Estimates for ideal, clean interfaces

Q: What does ML-r2SCAN+rVV10 give for cubic ZnSe(110) covered by orthorhombic La2TiO5(001)?
A: The work of separation is 1.21 J m-2.

Task: estimate the ML-r2SCAN+rVV10 result for rock-salt MgO(100) covered by cubic LaCd(100) (remark: this method failed a lab check: work of separation).
Answer: work of separation 0.51 J m-2

Q: What does ML-r2SCAN+rVV10 give for bcc Ta(100) covered by cubic Co2MnGa(100)?
A: The work of separation is 4.99 J m-2.

Q: What does ML-r2SCAN+rVV10 give for cubic BaO(100) covered by bcc Cs(110) (remark: this method failed a lab check: work of separation)?
A: The work of separation is 0.17 J m-2.

Q: What does ML-r2SCAN+rVV10 give for rhombohedral Ga2O3(01-12) covered by rhombohedral Al2O3(01-12)?
A: The work of separation is 3.77 J m-2.

Task: estimate the ML-r2SCAN+rVV10 result for tetragonal TaAs(001) covered by tetragonal HfSiS(001).
Answer: work of separation 3.19 J m-2

Task: estimate the ML-r2SCAN+rVV10 result for AuCu3-type TmIn3(100) covered by tetragonal Sr2Nb5O9(001).
Answer: work of separation 1.33 J m-2

Task: estimate the ML-r2SCAN+rVV10 result for Ag(001) on SiC(10−10) (4H structure) (remark: this method failed its lab check).
Answer: work of separation 2.12 J m-2

Task: estimate the ML-r2SCAN+rVV10 result for tetragonal RbAgO(110) covered by tetragonal BaWO4(101).
Answer: work of separation 0.76 J m-2

Q: What does ML-r2SCAN+rVV10 give for hexagonal Nb2GaC(0001) covered by hcp Er(0001)?
A: The work of separation is 3.57 J m-2.

Task: estimate the ML-r2SCAN+rVV10 result for trigonal NiTe2(0001) covered by cubic HfC(100).
Answer: work of separation 0.95 J m-2

Task: estimate the ML-r2SCAN+rVV10 result for delafossite PtCoO2(0001) covered by bcc K(110).
Answer: work of separation 2.78 J m-2

Task: estimate the ML-r2SCAN+rVV10 result for cubic LiZn(111) covered by fcc Pd(111).
Answer: work of separation 3.1 J m-2

Task: estimate the ML-r2SCAN+rVV10 result for Pm-3m ThRh3(111) on Fm-3m Ag(110).
Answer: work of separation 2.48 J m-2

Q: What does ML-r2SCAN+rVV10 give for cubic InP(110) covered by rhombohedral KTbS2(10-14)?
A: The work of separation is 0.6 J m-2.

Task: estimate the ML-r2SCAN+rVV10 result for cubic AlP(111)A covered by cubic Nb3Sn(111) (remark: this method failed a lab check: work of separation).
Answer: work of separation 3.11 J m-2

Task: estimate the ML-r2SCAN+rVV10 result for Cmcm Nb2B3(111) on P4/mmm TaRu(110).
Answer: work of separation 4.34 J m-2

Task: estimate the ML-r2SCAN+rVV10 result for tetragonal CuGaSe2(101) covered by D0a TaNi3(100) (remark: this method failed a lab check: work of separation).
Answer: work of separation 2.07 J m-2

Q: What does ML-r2SCAN+rVV10 give for monoclinic As2Te3(001) covered by orthorhombic BaAg2(011) (remark: this method failed a lab check: work of separation)?
A: The work of separation is 1.13 J m-2.

Q: What does ML-r2SCAN+rVV10 give for cubic NiAl(110) covered by hexagonal Co(10-10)?
A: The work of separation is 3.74 J m-2.

Task: estimate the ML-r2SCAN+rVV10 result for cubic HoTl(111) covered by cubic ScPt(110).
Answer: work of separation 2.26 J m-2

Q: What does ML-r2SCAN+rVV10 give for Ni(111) on a Ta3N5(011) substrate (remark: this method failed its lab check)?
A: The work of separation is 1.99 J m-2.

Q: What does ML-r2SCAN+rVV10 give for trigonal BaSb2O6(10-11) covered by 413 MAX phase AlTi4N3(0001) (remark: this method failed a lab check: work of separation)?
A: The work of separation is 5.31 J m-2.

Q: What does ML-r2SCAN+rVV10 give for tetragonal BaHI(001) covered by kesterite Cu2ZnSnS4(100)?
A: The work of separation is 0.22 J m-2.